Estimated by a model fitted to DFT

With surrogate r2SCAN+rVV10, we obtain for C2/m CuAl(11-2) on Pm-3m Sc3InN(110) a separation work of 2.6 J m⁻².
Calculations on a TbAs (100) (Fm-3m)/MoB2 (10-11) (R-3m) junction with surrogate r2SCAN+rVV10 yield a separation work of 2.4 J m⁻².
With surrogate r2SCAN+rVV10, we obtain for an InS (101) (Pnnm)/Ag2SeO4 (001) (Fddd) junction a separation work of 1 J m⁻².
Calculations on a ZrTe (10-10) (P-6m2)/Ti2InN (0001) (P63/mmc) junction with surrogate r2SCAN+rVV10 yield a separation work of 2.5 J m⁻².
With surrogate r2SCAN+rVV10, we obtain for Nb-terminated Nb2AlC (0001) covered by Ga (010) (remark: this method has passed no lab check, and failed one on pairs that react) an ideal work of separation (W_sep) of 3.9 J m⁻².
With surrogate r2SCAN+rVV10, we obtain for Pnma PdGe(011) on R-3m Bi2Se3(0001) (remark: this method failed a lab check: work of separation) a separation work of 0.5 J m⁻².
With surrogate r2SCAN+rVV10, we obtain for a MnPt (001) (P4/mmm)/Rb2Se3 (010) (Cmc21) junction (remark: this method failed a lab check: work of separation) a separation work of 1.3 J m⁻².
With surrogate r2SCAN+rVV10, we obtain for a Mn2Au (001) (I4/mmm)/DyNiSb (110) (F-43m) junction (remark: this method failed a lab check: work of separation) a separation work of 2.5 J m⁻².
Calculations on a NiTe2 (0001) (P-3m1)/RbLaSe2 (10-14) (R-3m) junction with surrogate r2SCAN+rVV10 (remark: this method failed a lab check: work of separation) yield a separation work of 0.4 J m⁻².
With surrogate r2SCAN+rVV10, we obtain for a NiSb (10-10) (P63/mmc)/V (110) (Im-3m) junction a separation work of 3 J m⁻².
With surrogate r2SCAN+rVV10, we obtain for SrMoO4 (001) covered by La (111) (remark: this method failed a lab check: a work of adhesion's change between two substrates) an ideal work of separation (W_sep) of 1.5 J m⁻².
Calculations on a BaNbO3 (111) (Pm-3m)/Ba2BiSbO6 (10-11) (R-3) junction with surrogate r2SCAN+rVV10 (remark: this method failed a lab check: work of separation) yield a separation work of 2.2 J m⁻².
With surrogate r2SCAN+rVV10, we obtain for a Mg (0001) (P63/mmc)/TmAu (100) (Pm-3m) junction a separation work of 2.1 J m⁻².
Calculations on an Er2O2Se (0001) (P-3m1)/Bi2O2Se (112) (I4/mmm) junction with surrogate r2SCAN+rVV10 yield a separation work of 0.7 J m⁻².
Calculations on Ca(001) on Ti2N(111) (anti-rutile structure) with surrogate r2SCAN+rVV10 (remark: this method has passed no lab check, and failed one on pairs that react) yield an ideal work of separation (W_sep) of 1.6 J m⁻².
With surrogate r2SCAN+rVV10, we obtain for an Ir (111) (Fm-3m)/BaTe3 (101) (P-421m) junction (remark: this method failed a lab check: work of separation) a separation work of 1.9 J m⁻².
With surrogate r2SCAN+rVV10, we obtain for Pm-3m YbHg(100) on Pm-3m ScPd3(100) a separation work of 3.2 J m⁻².
Calculations on a SrGa4 (112) (I4/mmm)/WC (10-10) (P-6m2) junction with surrogate r2SCAN+rVV10 yield a separation work of 2.4 J m⁻².
With surrogate r2SCAN+rVV10, we obtain for a Ta2Si (211) (I4/mcm)/V2AlC (0001) (P63/mmc) junction a separation work of 5.2 J m⁻².
With surrogate r2SCAN+rVV10, we obtain for a MgAs4 (100) (P41212)/CaTiO3 (010) (Pnma) junction a separation work of 0.7 J m⁻².
Calculations on a ThTe (111) (Pm-3m)/ScPd3 (100) (Pm-3m) junction with surrogate r2SCAN+rVV10 yield a separation work of 3.4 J m⁻².
Calculations on a ThSe (100) (Fm-3m)/Sr2Ge (001) (Pnma) junction with surrogate r2SCAN+rVV10 (remark: this method failed a lab check: work of separation) yield a separation work of 0.8 J m⁻².
With surrogate r2SCAN+rVV10, we obtain for a CdTe (110) (F-43m)/PdS (101) (P42/m) junction a separation work of 1.1 J m⁻².
With surrogate r2SCAN+rVV10, we obtain for a MgSiN2 (100) (Pna21)/CsO (011) (Immm) junction a separation work of 0.6 J m⁻².